Estimated by a model fitted to DFT

[surrogate r²SCAN+rVV10] tetragonal Ni3P(110)/hexagonal LaZn5(10-10) stack: work of separation per unit area = 2.62 J/m2
[surrogate r²SCAN+rVV10] orthorhombic IrGe(001)/hexagonal NiAs(10-10) stack: work of separation per unit area = 1.73 J/m2
[surrogate r²SCAN+rVV10] NaCl-type InTe(111)/tetragonal Nb3Si2(111) stack: work of separation per unit area = 2.23 J/m2
[surrogate r²SCAN+rVV10] emplectite BiCuS2(001)/rhombohedral double perovskite Ba2BiSbO6(01-12) stack: work of separation per unit area = 0.85 J/m2
[surrogate r²SCAN+rVV10] cubic K2O(110)/hexagonal LiO(11-20) stack: work of separation per unit area = 1.43 J/m2
[surrogate r²SCAN+rVV10] CrB-type NiB(010)/tetragonal AcOBr(001) stack (remark: this method failed a lab check: work of separation): work of separation per unit area = 0.38 J/m2
[surrogate r²SCAN+rVV10] P4/mcc TaTe4(100) on Pm-3m SrTiO3(110) (remark: this method failed a lab check: work of separation): work of separation per unit area = 0.33 J/m2
[surrogate r²SCAN+rVV10] trigonal Co2AlSi2(01-11)/orthorhombic Cs2Se3(010) stack (remark: this method failed a lab check: work of separation): work of separation per unit area = 0.59 J/m2
[surrogate r²SCAN+rVV10] zinc-blende BN(110)/cubic Mg2Ge(111) stack: work of separation per unit area = 0.79 J/m2
[surrogate r²SCAN+rVV10] NaCl-type TbAs(100)/body-centered cubic W(100) stack: work of separation per unit area = 2.77 J/m2
[surrogate r²SCAN+rVV10] tetragonal NbAs(101)/WC-type ZrTe(11-20) stack: work of separation per unit area = 1.85 J/m2
[surrogate r²SCAN+rVV10] L12-ordered CuAu3(100)/fcc Cu(111) stack: work of separation per unit area = 3.06 J/m2